Neural-network predictions for materials that may not exist

Formula & Functional & Remark & Result \\
\hline
trigonal Ge$_2$As$_2$Te$_5$(0001) on top of orthorhombic Y$_3$TaO$_7$(110) & ML-r2SCAN+rVV10 with HSE06 band edges & - & E$_v$(Ge$_2$As$_2$Te$_5$) - E$_v$(Y$_3$TaO$_7$) 2.63 eV \\
rhombohedral MgCN$_2$(01$\bar{1}$2) on top of cubic MnS(100) & ML-r2SCAN+rVV10 with HSE06 band edges & - & E$_v$(MgCN$_2$) - E$_v$(MnS) -1.91 eV \\
rhombohedral RbDyS$_2$(10$\bar{1}$4) on top of rhombohedral BaTiO$_3$(11$\bar{2}$0) & ML-r2SCAN+rVV10 with HSE06 band edges & 4f levels left out & E$_v$(RbDyS$_2$) - E$_v$(BaTiO$_3$) 2.20 eV \\
rhombohedral CdCl$_2$(0001) on top of cubic RbI(110) & ML-r2SCAN+rVV10 with HSE06 band edges & - & E$_v$(CdCl$_2$) - E$_v$(RbI) -2.78 eV \\
orthorhombic MgB$_4$(101) on top of rhombohedral RbErS$_2$(10$\bar{1}$4) & ML-r2SCAN+rVV10 with HSE06 band edges & 4f levels left out & E$_v$(MgB$_4$) - E$_v$(RbErS$_2$) 2.67 eV \\
cubic La$_2$O$_3$(110) on top of tetragonal CuInSe$_2$(110) & ML-r2SCAN+rVV10 with HSE06 band edges & - & E$_v$(La$_2$O$_3$) - E$_v$(CuInSe$_2$) -2.15 eV \\
trigonal CaMg$_2$Sb$_2$(10$\bar{1}$1) on top of cubic InP(111)B & ML-r2SCAN+rVV10 with HSE06 band edges & - & E$_v$(CaMg$_2$Sb$_2$) - E$_v$(InP) 0.45 eV \\
orthorhombic SiSe$_2$(010) on top of tetragonal CuGaSe$_2$(101), lattice match 2 & ML-r2SCAN+rVV10 with HSE06 band edges & - & E$_v$(SiSe$_2$) - E$_v$(CuGaSe$_2$) -1.09 eV \\
Fm-3m RbI(110) on P4mm BaTiO3(110), fit 2 & ML-r2SCAN+rVV10 with HSE06 band edges & - & E$_v$(RbI) - E$_v$(BaTiO$_3$) 0.45 eV \\
cubic SrSe(100) on top of rhombohedral Ba$_2$NF(0001) & ML-r2SCAN+rVV10 with HSE06 band edges & - & E$_v$(SrSe) - E$_v$(Ba$_2$NF) -1.51 eV \\
tetragonal Cu$_2$ZnSiTe$_4$(110) on top of cubic GaAs(110) & ML-r2SCAN+rVV10 with HSE06 band edges & - & E$_v$(Cu$_2$ZnSiTe$_4$) - E$_v$(GaAs) 0.04 eV \\
orthorhombic ThS$_2$(100) on top of cubic GeTe(100) & ML-r2SCAN+rVV10 with HSE06 band edges & - & E$_v$(ThS$_2$) - E$_v$(GeTe) -1.97 eV \\
orthorhombic perovskite BaTiO$_3$(010) on top of rhombohedral GeSb$_2$Te$_4$(0001) & ML-r2SCAN+rVV10 with HSE06 band edges & - & E$_v$(BaTiO$_3$) - E$_v$(GeSb$_2$Te$_4$) -2.40 eV \\
tetragonal SnF$_4$(001) on top of cubic SrO(100) & ML-r2SCAN+rVV10 with HSE06 band edges & - & E$_v$(SnF$_4$) - E$_v$(SrO) -4.61 eV \\
I-42d AgAlTe2(110) on Cccm SrGa2Te4(010) & ML-r2SCAN+rVV10 with HSE06 band edges & - & E$_v$(AgAlTe$_2$) - E$_v$(SrGa$_2$Te$_4$) -0.18 eV \\
P-3m1 MgCl2(0001) on I-42d CdGeAs2(100) & ML-r2SCAN+rVV10 with HSE06 band edges & - & E$_v$(MgCl$_2$) - E$_v$(CdGeAs$_2$) -4.27 eV \\
tetragonal NbO$_2$(100) on top of wolframite-type InNbO$_4$(110) & ML-r2SCAN+rVV10 with HSE06 band edges & - & E$_v$(NbO$_2$) - E$_v$(InNbO$_4$) 3.23 eV \\
orthorhombic ScAlN$_2$(010) [wurtzite (10-10)] on top of rhombohedral InSe(0001) & ML-r2SCAN+rVV10 with HSE06 band edges & - & E$_v$(ScAlN$_2$) - E$_v$(InSe) 0.46 eV \\
cubic AlP(100) on top of cubic Xe(111) & ML-r2SCAN+rVV10 with HSE06 band edges & - & E$_v$(AlP) - E$_v$(Xe) 2.39 eV \\
orthorhombic CaZrO$_3$(010) on top of cubic Si(110), lattice match 2 & ML-r2SCAN+rVV10 with HSE06 band edges & - & E$_v$(CaZrO$_3$) - E$_v$(Si) -3.62 eV \\
P-3m1 MgBr2(0001) on P-43m Cu3NbS4(110) & ML-r2SCAN+rVV10 with HSE06 band edges & - & E$_v$(MgBr$_2$) - E$_v$(Cu$_3$NbS$_4$) -3.00 eV \\
orthorhombic MoO$_3$(100) on top of rhombohedral RbSmO$_2$(10$\bar{1}$1) & ML-r2SCAN+rVV10 with HSE06 band edges & 4f levels left out & E$_v$(MoO$_3$) - E$_v$(RbSmO$_2$) -2.01 eV \\
Fd-3m ZnAl2S4(100) on Amm2 BaTiO3(100) & ML-r2SCAN+rVV10 with HSE06 band edges & - & E$_v$(ZnAl$_2$S$_4$) - E$_v$(BaTiO$_3$) 0.21 eV \\
α-CaF$_2$(110) on top of cubic Cu$_3$TaSe$_4$(100) & ML-r2SCAN+rVV10 with HSE06 band edges & - & E$_v$(CaF$_2$) - E$_v$(Cu$_3$TaSe$_4$) -3.95 eV \\